Machine-learning estimates, not calculations

Ag(100) deposited on CsPbCl₃(110)
functional: surrogate r2SCAN+rVV10
remark: this method failed a lab check: work of separation
work of separation: 0.43 J m⁻²

P4/mbm Nb3Si2(110) on F-43m BAs(110)
functional: surrogate r2SCAN+rVV10
remark: this method failed a lab check: work of separation
work of separation: 3.76 J m⁻²

In(101) deposited on Sr₃P₄(100)
functional: surrogate r2SCAN+rVV10
remark: this method failed a lab check: work of separation
work of separation: 1.12 J m⁻²

ZrTe₃(001) deposited on AgLaOS(102)
functional: surrogate r2SCAN+rVV10
remark: this method failed a lab check: work of separation
work of separation: 0.53 J m⁻²

CuAl(101̄) deposited on tetragonal MoO₂(100)
functional: surrogate r2SCAN+rVV10
work of separation: 1.78 J m⁻²

Ru(101̄1) deposited on MgPdF₆(011̄2)
functional: surrogate r2SCAN+rVV10
remark: this method failed a lab check: work of separation
work of separation: 3.01 J m⁻²

Al₃Sc(111) bonded to GeO₂(110) (rutile type)
functional: surrogate r2SCAN+rVV10
remark: this method failed a lab check: a work of adhesion's change between two substrates
work of separation: 1.8 J m⁻²

F-43m AgI(110) on Pm-3m CsPbF3(100)
functional: surrogate r2SCAN+rVV10
work of separation: 0.27 J m⁻²

P-3m1 Ge2Sb2Te5(0001) on P63mc InN(0001)B
functional: surrogate r2SCAN+rVV10
work of separation: 0.62 J m⁻²

ScGe(111) deposited on Hf₅Ge₃(101̄0)
functional: surrogate r2SCAN+rVV10
work of separation: 3.09 J m⁻²

BaCu₂O₂(001) deposited on CaMg₂Bi₂(0001)
functional: surrogate r2SCAN+rVV10
work of separation: 1.62 J m⁻²

Pb₃O₄(110) deposited on CuRhO₂(101̄4)
functional: surrogate r2SCAN+rVV10
work of separation: 0.47 J m⁻²

La₂O₂S(011̄1) deposited on Sr₂ZnN₂(001)
functional: surrogate r2SCAN+rVV10
work of separation: 0.86 J m⁻²

P63/mmc Ta4AlC3(0001) on Pm-3m YbHg(100)
functional: surrogate r2SCAN+rVV10
work of separation: 2.9 J m⁻²

Pm-3m SmRh(111) on Pm-3m Ni3Ge(100)
functional: surrogate r2SCAN+rVV10
work of separation: 3.78 J m⁻²

Na(110) bonded to Ta-ended TaN(0001) (tungsten carbide type)
functional: surrogate r2SCAN+rVV10
remark: this method has passed no lab check, and failed one on pairs that react
work of separation: 1.84 J m⁻²

Zn(0001) deposited on GaP(111)B
functional: surrogate r2SCAN+rVV10
remark: this method failed a lab check: work of separation
work of separation: 1.46 J m⁻²

ZrSi₂(021) deposited on PbF₂(111)
functional: surrogate r2SCAN+rVV10
remark: this method failed a lab check: work of separation
work of separation: 0.84 J m⁻²

SrGa₄(112) deposited on KLaO₂(0001)
functional: surrogate r2SCAN+rVV10
remark: this method failed a lab check: work of separation
work of separation: 0.35 J m⁻²

CuPd(110) bonded to niobium monoxide-structured NbO(110)
functional: surrogate r2SCAN+rVV10
remark: this method has passed no lab check, and failed one on pairs that react
work of separation: 3.09 J m⁻²

YIr₂(110) deposited on Cu₂O(110)
functional: surrogate r2SCAN+rVV10
remark: this method failed a lab check: work of separation
work of separation: 3.11 J m⁻²

Ca(111) bonded to Sn-ended orthorhombic perovskite-structured CaSnO₃(010)
functional: surrogate r2SCAN+rVV10
remark: this method failed a lab check: a work of adhesion's change between two substrates
work of separation: 3.3 J m⁻²

CoAl(110) bonded to N-ended TaN(0001) (tungsten carbide type)
functional: surrogate r2SCAN+rVV10
remark: this method has passed no lab check, and failed one on pairs that react
work of separation: 4.15 J m⁻²

Pnma Ru2Si(100) on P-3m1 Zr5Te6(10-10)
functional: surrogate r2SCAN+rVV10
work of separation: 3.11 J m⁻²

ErSb(100) deposited on Pd₃S(110)
functional: surrogate r2SCAN+rVV10
work of separation: 2.24 J m⁻²

Fm-3m Cu(111) on C2/m TiO(20-1)
functional: surrogate r2SCAN+rVV10
work of separation: 2.41 J m⁻²

BaPd(010) deposited on Sr₃BiN(110)
functional: surrogate r2SCAN+rVV10
remark: this method failed a lab check: work of separation
work of separation: 0.65 J m⁻²

ThSe(100) deposited on AlB₂(101̄2)
functional: surrogate r2SCAN+rVV10
work of separation: 2.46 J m⁻²

P21/m ZrTe3(001) on P-3m1 Nd2O2Se(01-11)
functional: surrogate r2SCAN+rVV10
remark: this method failed a lab check: work of separation
work of separation: 0.52 J m⁻²

ZrRu(110) deposited on CeO₂(111)
functional: surrogate r2SCAN+rVV10
remark: this method failed a lab check: work of separation
work of separation: 2.67 J m⁻²

SrRuO₃(010) deposited on HfRu(111)
functional: surrogate r2SCAN+rVV10
work of separation: 4.34 J m⁻²

Pt(111) bonded to B-ended rhombohedral MoB2-structured MoB₂(0001)
functional: surrogate r2SCAN+rVV10
remark: this method has passed no lab check, and failed one on pairs that react
work of separation: 3.52 J m⁻²